Rough figures, taken from calculations and perturbed at random.

Density functional theory with approximate DFT-HSE06 puts the binding energy (positive if they attract) (between neutral defects) for the Be_Ga–V_Ga center in CuAu-I ordered InGaAs2 (alloy in an ordered configuration) (remark: Be_Ga–v_Ga(0) can rearrange into a lower defect; the host may rearrange around Be_Ga–v_Ga(0); Be_Ga–v_Ga can rearrange into a lower defect; v_Ga can rearrange into a lower defect) at 0.16 eV.
The table lists the approximate r²SCAN+rVV10 with HSE06 band edges hole barrier from the lower sheet into the upper for a lead iodide/zirconium nitride bromide heterobilayer (remark: this method failed a lab check: barrier for holes) as about -0.08 eV.
As for B for Si in plane 3 (site 1, with 2 Ge and 2 Si as neighbours) at a contact of amorphous Ti0.50(Si,Ge)0.50 on Si0.5Ge0.5, sample 16, the segregation energy from the bulk with approximate r²SCAN (Ansatz, unrelaxed) comes out at 0.1 eV.
Approximate DFT-r2SCAN | the P_In–V_In center in zinc blende indium phosphide (F-43m) (remark: P_In–v_In(+1) can rearrange into a lower defect; P_In–v_In can rearrange into a lower defect; v_In can rearrange into a lower defect) | binding energy (positive if they attract) (P_In(+2) + v_In(-1) → P_In–v_In(+1)) | 1.05 eV
Q: What is the approximate DFT-HSE06 metastable transition level below conduction band (-1/-2) for the Ga_Hf–Si_Hf center in HZO (Pc, alloy in an ordered configuration)? A: about 0.03 eV.
This section concerns the Ag_Cd–P_Te center in zinc blende cadmium telluride (F-43m) (remark: the host may rearrange around Ag_Cd–P_Te(0)), whose transition level above valence band (+2/0) in approximate DFT-HSE06 is 0.15 eV.
Within approximate DFT-HSE06, the binding energy (positive if they attract) (between neutral defects) for C on As's site next to Si on As's site in zinc-blende GaAs (F-43m) comes to about -0.94 eV.
For the hole barrier of cadmium sulfide (10-10) (P6_3mc) covered by molybdenum ditelluride (001) (P2_1/m) (remark: this method failed a lab check: a barrier's change between two metals on one substrate), approximate r²SCAN+rVV10 with HSE06 band edges yields 2.0 eV.
Entry for N diffusing interstitially in α-quartz germanium dioxide (-1 charge state): approximate DFT-r2SCAN migration barrier (in all three dimensions) = about 1.21 eV.
Estimated binding energy (positive if they attract) (between neutral defects) for F on O's site next to P on Si's site in Si2N2O (Cmc21) (remark: the host may rearrange around F_O(0)) (approximate DFT-HSE06): 4.37 eV.
The approximate HSE06 + SOC value of the electron barrier from the first layer into the second for the Al0.75In0.25As/Al0.1875In0.8125As heterojunction on a (001) InP substrate is about -0.8 eV.
Result for In diffusing interstitially in corundum alumina (+1 charge state), approximate DFT-r2SCAN level, upper bound on the migration barrier (in all three dimensions): 2.0 eV.
The approximate DFT-r2SCAN value of the segregation energy (from the interior of Si0.5Ge0.5) for Tl in place of Ge or Si at the interface of Si0.5Ge0.5 on Si(001) (0.84×10¹⁴ per cm²) (remark: the alloy is an ordered stand-in) is about 0.0 eV.
